Surrogate-model predictions

| Formula | System | Functional | Migration barrier [eV] |
|---|---|---|---|
| diamond-cubic Ge | v$_{Ge}$-mediated Pd$_{Ge}$ diffusion, q = +1 | ML-HSE06 | 0.93 |
| 3C-SiC | chromium interstitial migration, q = +2 | estimated HSE06 | 3.36 |